Machine-learning estimates, not calculations

estimated DFT (r2SCAN) gives migration of the tellurium interstitial in ordered Hf0.5Zr0.5O2 in Pc (ordered ferroelectric, q = +2) a migration barrier of 1.47 eV. surrogate hybrid DFT (HSE06) predicts that the Be_i–In_Al complex in theta-Al2O3 has a complex binding energy (In_Al^{0} + Be_i^{0} -> (In_Al-Be_i)^{0}, energy cost of separating the pair) of 0.55 eV. ML-estimated hybrid DFT (HSE06) predicts that the Be_i–V_O complex in m-HfO2 has a complex binding energy (V_O^{0} + Be_i^{2+} -> (V_O-Be_i)^{2+}, energy cost of separating the pair) of 1.4 eV. ML-predicted hybrid DFT (HSE06) gives K on Mo's site next to N on S's site in 2H-MoS2 in P63/mmc a complex binding energy (K_Mo^{0} + N_S^{-} -> (K_Mo-N_S)^{-}, energy cost of separating the pair) of 1.01 eV. estimated hybrid DFT (HSE06) predicts that the W_C–Be_C complex in 4H-SiC in P6_3mc has a complex binding energy (Fermi energy at mid-gap, energy cost of separating the pair) of 2.29 eV. estimated hybrid DFT (HSE06) gives the Cr_i–La_Zr complex in monoclinic ZrO2 (remark: shallow levels aren't counted) a (2+/+) level relative to the valence band maximum of 2.1 eV. ML-predicted hybrid DFT (HSE06) gives Mg on Y's site next to a vacancy of Y in cubic Y2O3 in Ia-3 (remark: shallow levels aren't counted) a (-/2-) level relative to the valence band maximum of 1.99 eV. surrogate hybrid DFT (HSE06) gives the Mn_Ga–Cl_N complex in α-GaN a complex binding energy (Cl_N^{2+} + Mn_Ga^{0} -> (Cl_N-Mn_Ga)^{2+}, energy cost of separating the pair) of 0.59 eV.